Within ML-DFT-r2SCAN, SrRh4N4 (C2/m) is found to have a Debye temperature (ΘD) of 381 K. YAgSn (P-62m) was studied in ML-DFT-r2SCAN, where its Debye temperature (ΘD) equals 282 K. NiRhSe4 (Cmmm) was studied in ML-r2SCAN+rVV10, where its Debye temperature (ΘD) equals 283 K. Within ML-r2SCAN+rVV10, LiZnI3 (P1) is found to have a Debye temperature (ΘD) of 129 K. LiSr2BiTe (P63/mmc) was studied in ML-r2SCAN+rVV10, where its Debye temperature (ΘD) equals 222 K. Within ML-DFT-r2SCAN, CaAu5Al7 (Imm2) is found to have a Debye temperature (ΘD) of 319 K. Within ML-r2SCAN+U, K2SrNb6Cl18 (R-3) is found to have a Debye temperature (ΘD) of 217 K. Within ML-DFT-r2SCAN, La7TiGa3Fe5 (F-43m) is found to have a Debye temperature (ΘD) of 206 K. Within ML-DFT-r2SCAN, Ca5Pd2In (I4/mcm) is found to have a Debye temperature (ΘD) of 247 K. Mg10TiAg3Pd6 (P4/mmm) was studied in ML-DFT-r2SCAN, where its Debye temperature (ΘD) equals 309 K. Ba2Ca2Ga3Cu6Pt5 (Cm) was studied in ML-DFT-r2SCAN, where its Debye temperature (ΘD) equals 219 K. CaHo2Ta3Ge5As (P2/m) was studied in ML-DFT-r2SCAN, where its Debye temperature (ΘD) equals 334 K. CrNiGa (R-3) was studied in ML-DFT-r2SCAN, where its Debye temperature (ΘD) equals 426 K. Within ML-DFT-r2SCAN, BeGa4S7 (C2) is found to have a Debye temperature (ΘD) of 372 K. ZnRhBaSn (Immm) was studied in ML-DFT-r2SCAN, where its Debye temperature (ΘD) equals 200 K. Within ML-DFT-r2SCAN, TiNi2ZnN (P4/mmm) is found to have a Debye temperature (ΘD) of 516 K.